Surrogate-model predictions for real and hypothetical materials (not simulated directly)

compound & symmetry & functional & conduction-band effective mass [m0] \\
\hline
Ba$_4$TeSe$_3$ & Pmmm & ML-r2SCAN+rVV10 & 0.4 \\